Properties predicted by machine learning for possibly hypothetical materials (not calculations).

an ML model of the study of a defect (r2SCAN+rVV10, against HSE06's band edges) predicts that a vacant tellurium site (VTe) in Ba7KGe2AsTe3 in #1 (remark: further charges may be stable) has a defect's formation energy in mid-gap, under the growth that favours it of 0.8 eV.